{"compound": "Ca5Tl2In3F15", "space_group": "P1", "method": "ML-G0W0 with spin-orbit coupling", "estimated band gap Eg [eV]": 4.7}
{"compound": "orthorhombic LiZn2O4B", "space_group": "Pbca", "method": "ML-HSE06", "estimated band gap Eg [eV]": 4.6}
{"compound": "rhombohedral FeMn3BaF11", "space_group": "R3", "method": "ML-HSE06", "estimated band gap Eg [eV]": 2.3}
{"compound": "KCdScCl6", "space_group": "P-31c", "method": "ML-HSE06", "estimated band gap Eg [eV]": 5.4}
{"compound": "monoclinic Cu4Ga3CeC2O12", "space_group": "C2/c", "method": "ML-HSE06", "estimated band gap Eg [eV]": 2.5}
{"compound": "BeAlSi2SnAs3", "space_group": "I-42d", "method": "ML-HSE06 with spin-orbit coupling", "estimated band gap Eg [eV]": 1.0}
{"compound": "rhombohedral lead(II) fluoride (PbF2)", "space_group": "R-3", "method": "ML-HSE06", "estimated band gap Eg [eV]": 5.5}
{"compound": "monoclinic VFeYSrO6", "space_group": "P21/c", "method": "ML-HSE06", "estimated band gap Eg [eV]": 2.1}
{"compound": "orthorhombic SnMnGeO5", "space_group": "Pnma", "method": "ML-HSE06", "estimated band gap Eg [eV]": 2.3}
{"compound": "monoclinic B15PN16", "space_group": "C2/m", "method": "ML-HSE06+D3", "estimated band gap Eg [eV]": 3.6}
{"compound": "hexagonal PuK2F6", "space_group": "P63mc", "method": "ML-HSE06", "estimated band gap Eg [eV]": 3.9}
{"compound": "orthorhombic Bi4O4Se3", "space_group": "Amm2", "method": "ML-DD-r2SCANH with spin-orbit coupling", "estimated band gap Eg [eV]": 0.9}
{"compound": "triclinic MnCaLi2Br4Cl4", "space_group": "P1", "method": "ML-HSE06", "estimated band gap Eg [eV]": 1.3}
{"compound": "monoclinic Sc2Na3SbTe6", "space_group": "C2/m", "method": "ML-HSE06", "estimated band gap Eg [eV]": 1.9}
{"compound": "monoclinic CrBiF5", "space_group": "C2/c", "method": "ML-HSE06", "estimated band gap Eg [eV]": 3.3}
{"compound": "monoclinic ZnB2S4O16", "space_group": "P21/c", "method": "ML-GW (G₀W₀@r2SCAN)", "estimated band gap Eg [eV]": 9.7}
{"compound": "triclinic RuPbF6", "space_group": "P-1", "method": "ML-HSE06", "estimated band gap Eg [eV]": 2.4}
{"compound": "hexagonal Pb12Os3Ru", "space_group": "P-6m2", "method": "ML-HSE06", "estimated band gap Eg [eV]": 0.0}
{"compound": "Rb2MnP2O6", "space_group": "Cm", "method": "ML-HSE06", "estimated band gap Eg [eV]": 5.2}
{"compound": "cubic TaLi3Te4", "space_group": "P-43m", "method": "ML-QSGW", "estimated band gap Eg [eV]": 3.8}
{"compound": "hexagonal ordered NiTe0.75S0.25", "space_group": "P-62m", "method": "ML-HSE06", "estimated band gap Eg [eV]": 0.0}
{"compound": "SmErNiSn2", "space_group": "C2/m", "method": "ML-HSE06", "remark": "4f levels left out", "estimated band gap Eg [eV]": 0.0}
{"compound": "orthorhombic BiBa7Se5", "space_group": "Cmcm", "method": "ML-HSE06", "estimated band gap Eg [eV]": 0.0}
{"compound": "triclinic Sc2MnMgO6", "space_group": "P-1", "method": "ML-HSE06", "estimated band gap Eg [eV]": 4.0}